formula & functional & density (d) [g/cc] \\
\hline
a-Se$_{0.46}$As$_{0.34}$Ge$_{0.1}$Te$_{0.1}$ & an ML model of a learned potential & 4.36 \\
amorphous silicon magnesium oxynitride (Si$_{0.8}$Mg$_{0.2}$O$_{1.567}$N$_{0.155}$) & an ML model of a learned potential & 2.42 \\
a-Si$_{0.39}$Sr$_{0.37}$Sc$_{0.14}$La$_{0.1}$O$_{x}$ & an ML model of a learned potential & 3.89 \\
a-Se$_{0.42}$Ge$_{0.29}$S$_{0.22}$Ga$_{0.07}$ & an ML model of a learned potential & 3.83 \\